Estimates, from a fitted model

Columns: ML-estimated elastic constant C44 [gigapascals]; ML-estimated hardness [gigapascals]; ML-estimated bulk modulus [GPa]; ML-estimated Debye temperature [K]
Co₁.₈Sn₀.₉₇Ge₀.₀₃ is 71, 6.2, 166, 340
Pr₀.₇La₀.₃ is 15, 0.55, 28.6, 148
Mg₀.₉₉Mn₀.₀₁O₂H₂ is 22, 3.8, 40.8, 576
MnSiNi₂ is 110, 3.9, 168, 351
Er₀.₉₇Ho₀.₀₃ is 28, 0.53, 44.7, 189
lead disulfide is 30, 1.6, 56, 206
Re₀.₁₆Mo₀.₈₄ is 120, 4.5, 281, 429
TaRu₂ is 90, 8.0, 285, 338
KRb₀.₂₅Cs₀.₇₅Cl₂ (space group Fm3̄m, cubic) is 5.3, 0.17, 16.8, 175
MnGaCu₂ is 90, 2.6, 108, 300
Dy(KO)₃ (space group P6₃/m, hexagonal) is 17, 1.8, 47.4, 298
SmTl2 is 31, 1.1, 53, 169
Mo3Sb5.2Te1.8 is 76, 4.7, 110, 290
Se₄₁Al₈ is 7.1, 0.9, 14.4, 163
MnCu2Ge is 69, 2.9, 110, 261
AlRhNi is 100, 5.4, 192, 391